Rough figures, taken from calculations and perturbed at random.

For a system consisting of the fluorine interstitial defect at the interface formed by Si0.5Ge0.5 on the (001) face of germanium (1.55×10¹⁴ per cm²) (remark: the alloy is an ordered stand-in), the approximate r²SCAN energy to transfer the dopant from the Si0.5Ge0.5 interior to the interface is about -0.1 eV.
As for a nitrogen dopant on an oxygen site neighboring the hydrogen interstitial in monoclinic ZrO2, the transition level (+2/0) below Ec with approximate HSE comes out at about 3.76 eV.
As for an aluminum dopant on a zinc site neighboring the hydrogen interstitial in InGaZnO4 (#10, an ordered alloy) (remark: at or just beyond a band edge in HSE06), the transition level (+2/0) above Ev with approximate r²SCAN comes out at about 1.76 eV.
Approximate r²SCAN puts the migration energy for two-dimensional diffusion in the (0 0 1) plane for migration of the O_{C}–V_{C} pair in SiC (#186, 4H, q=+2) at 4.35 eV.
Applied to S in place of As or P at the interface of In0.5Ga0.5P on GaAs(001) (1.56×10¹⁴ per cm²), approximate r²SCAN gives the energy to transfer the dopant from the In0.5Ga0.5P interior to the interface as 0.0 eV.
Entry for an indium dopant on a hafnium site neighboring a titanium dopant on a hafnium site in monoclinic HfO2 (#14): approximate r²SCAN triple acceptor level (-2/-3) above Ev = 4.97 eV.
Checked the approximate r²SCAN migration energy along [0 0 1] for gallium hopping between interstitial positions in HfSiO4 (#141, zircon-type, q=+1) and got about 0.29 eV.
Turning to the Al0.5Ga0.5As/GaAs(001) heterostructure with an interfacial As atom replaced by Sb (1.56×10¹⁴ per cm²), the approximate HSE change in band lineup (Al0.5Ga0.5As minus GaAs) amounts to about 0.01 eV.
Approximate HSE puts the metastable acceptor level (0/-1) below Ec for an aluminum dopant on a silicon site neighboring the hydrogen interstitial in sinoite (Si2N2O) at 1.25 eV.
Method: approximate HSE; property: binding energy (neutral pair from neutral constituents, energy cost of separating the pair); structure: substitutional bismuth neighboring the nitrogen interstitial in diamond cubic Si; value: 0.8 eV.
According to approximate HSE, the segregation energy relative to bulk silicon for substitutional S on the Si site at the GaP/Si(001) interface (1.69×10¹⁴ per cm²) equals about -0.31 eV.
For the conduction band offset of ZnSe0.75Te0.25 with respect to MgSe of the MgSe/ZnTe0.25Se0.75 heterojunction, coherently strained to (001)-oriented InP, approximate HSE06 with spin–orbit coupling yields -0.51 eV.
Note on the hydrogen interstitial defect at the interface formed by Si0.5Ge0.5 on the (111) face of silicon (0.65×10¹⁴ per cm²) (remark: the alloy is an ordered stand-in): energy to transfer the dopant from the Si0.5Ge0.5 interior to the interface with approximate r²SCAN is about 0.0 eV.
The work of separation W_sep that approximate r²SCAN+rVV10 assigns to the hexagonal VP(10-10)/hexagonal Ru(10-10) interface is about 4.74 J/m^2.
